Estimates for ideal, clean interfaces

Calculations on the ZrW₂ (111) (Fd3̄m)/MoO₂ (100) (P2₁/c) interface with estimated r2SCAN+rVV10 yield a work of separation of 3.6 J/m². Calculations on the Bi₂S₃ (100) (Pnma)/ZnSiN₂ (010) (Pna2₁) interface with estimated r2SCAN+rVV10 yield a work of separation of 0.7 J/m². Calculations on the Nb₅B₆ (010) (Cmmm)/TaGe₂ (101̄0) (P6₂22) interface with estimated r2SCAN+rVV10 yield a work of separation of 4 J/m². Calculations on the FeSn (202̄1) (P6/mmm)/Fe₂B (001) (I4/mcm) interface with estimated r2SCAN+rVV10 yield a work of separation of 3.2 J/m².